ML estimates for materials that may not exist (not calculations):

The (131) surface of Nb15Ag4Mo3Pd5Ru6 (space group Fdd2) was studied in ML-r2SCAN meta-GGA, where its electron work function equals 4.39 eV.

Within ML-r²SCAN+rVV10 with HSE06 band edges, R-3m ScAlCO(01-12) on P41212 SiO2(001) is found to have a valence-band offset (ScAlCO minus SiO2) of 4.61 eV.

The (10-14) facet of ScZr2Co9 (space group R-3m) was studied in ML-GGA-PBEsol, where its electron work function equals 4.09 eV.

AuBrF2 (space group Pnna) was studied in ML-r²SCAN+rVV10, where its predicted bandgap equals 1.39 eV.

amorphous Hf53La38Zr9 oxynitride with 32% N was studied in ML-r²SCAN with HSE06's shift (remark: a learned potential made the glass; this method failed a lab check), where its predicted band gap energy by the Tauc method equals 3.48 eV.

Within ML-r²SCAN+U, the (100) facet of Li2GeCl6 (space group C2/m) is found to have an E_surf of 0.07 J/m^2.

The (010) facet of C14H14AgN5O3 (space group P2/c) (from the bulk band edges) was studied in ML-HSE06 hybrid DFT, where its E_vac − E_VBM equals 5.72 eV.

Within ML-HSE06 + SOC, GaAs0.3125Sb0.6875/In0.0625Al0.6875Ga0.25Sb on a (001) GaSb substrate (remark: this method failed a lab check) is found to have a valence-band offset (GaAs0.3125Sb0.6875 minus In0.0625Al0.6875Ga0.25Sb) of 0.23 eV.

melt-quenched amorphous silicon-tellurium-selenium (11 at.% Si, 49 at.% Te and 40 at.% Se) was studied in an ML model of a learned potential, where its density equals 4.67 g cm⁻³.

LuMo deposited on a-ZrO2, interfacial oxygen 2 nm⁻² was studied in ML-r2SCAN meta-GGA (remark: a learned potential made the glass), where its rigid work of separation equals 4.34 J/m^2.

Within ML-r²SCAN+rVV10, Na(110) (Im-3m) grown on Ti5Al2C3(0001) (R-3m) (remark: this method failed a lab check) is found to have a W_sep of 1.42 J/m^2.

Within ML-r2SCAN meta-GGA, the (111) facet of LaMg4Ag2 (space group P4_2/mnm) is found to have an E_surf of 0.95 J/m^2.

HfV on amorphous HfO2 with 7 O/nm² between them was studied in ML-r2SCAN meta-GGA (remark: a learned potential made the glass), where its rigid work of separation equals 3.18 J/m^2.

The (0001) facet of Dy6Zn3In3Ni7 (space group P6_3/mmc) was studied in ML-r2SCAN meta-GGA, where its E_surf equals 1.34 J/m^2.

Within ML-r²SCAN+rVV10, the La2Cl5 bilayer (remark: this method failed a lab check) is found to have a work of separation W_sep of 0.240 J/m^2.

Within ML-r²SCAN+rVV10, amorphous Cu41Ge19Nb40 (remark: a learned potential made the glass) is found to have a Young's modulus of 125 GPa.

melt-quenched amorphous gallium-germanium-tellurium-selenium (30 at.% Ga, 28 at.% Ge, 12 at.% Te and 30 at.% Se) was studied in ML-r²SCAN+D3 (remark: a learned potential made the glass), where its predicted E_g (without band tails) equals 1.50 eV.

Within ML-r2SCAN meta-GGA, LaZrScUC4 (space group P4/mmm) is found to have an average linear thermal expansion coefficient at 300 K of 8.0 ×10⁻⁶ K⁻¹.

Hf3Ti3Mo3As2Pd6 (space group Pmm2) was studied in ML-r2SCAN meta-GGA, where its predicted bandgap equals 0.00 eV.

Within ML-r²SCAN+rVV10, Rh(001) on YAlO3(001) (orthorhombic perovskite structure) (remark: this method failed a lab check) is found to have a W_sep of 1.85 J/m^2.

Within ML-r²SCAN+rVV10, CaLa2O4 (space group I-42d) is found to have a κ_L (avg., isotopically pure, 300 K, r2SCAN-BTE) of 2.63 W/(m·K).

Ba4U2InAg4AuS12 (space group P3m1) was studied in ML-r²SCAN+rVV10 (remark: without LO-TO splitting), where its top zone-centre optical mode equals 344 cm⁻¹.

monolayer PtTe2 on Os(10-10) was studied in ML-r²SCAN+rVV10 with HSE06 band edges (remark: this method failed a lab check), where its Schottky barrier Φ_n equals 1.11 eV.

Se-site As (As_Se) in Ca2ZnSeS2 (space group Cmc2_1) was studied in an ML model of the study of a defect (r²SCAN+rVV10, against HSE06's band edges) (remark: further charges may be stable), where its defect formation enthalpy at mid-gap E_F under the growth conditions most favourable to the defect equals 0.89 eV.

Within ML-r²SCAN+U, the (0001) facet of FeAlF6 (space group R-3) (from the bulk band edges) is found to have an E_vac − E_VBM of 11.37 eV.

a-Sr0.7Y0.3O1.15 deposited on 4H-SiC was studied in ML-r²SCAN with hybrid band edges (remark: a learned potential made the glass; this method failed a lab check), where its conduction band discontinuity (Sr0.7Y0.3O1.15 relative to 4H-SiC) equals -0.54 eV.

melt-quenched amorphous Al7N3 was studied in ML-r2SCAN meta-GGA (remark: a learned potential made the glass), where its density equals 2.74 g cm⁻³.

Within ML-HSE06 hybrid DFT, In on Si's site in Mg2In4Si5O18 (space group Cccm) (remark: further charges may be stable) is found to have a (0/-) acceptor level above the valence band of 1.29 eV.

Within ML-r2SCAN meta-GGA, NdZnAs5O10 (space group Pm) (remark: 4f levels left out) is found to have a predicted bandgap of 3.50 eV.

In on N's site in ZnIn2SiN4 (space group Pmn21) was studied in ML-DD-RSH-CAM (remark: further charges may be stable), where its (+/0) donor level above the valence band equals 2.24 eV.

Lu vacancy diffusion in LuVO4 (space group Cmcm) (ion charge: 3, path: the easiest) was studied in ML-r²SCAN on a learned potential's paths, where its diffusion barrier equals 2.00 eV.

Within ML-r²SCAN+rVV10, the CoSi2(111)–PdSe2 monolayer interface is found to have an unrelaxed W_sep of 2.07 J/m^2.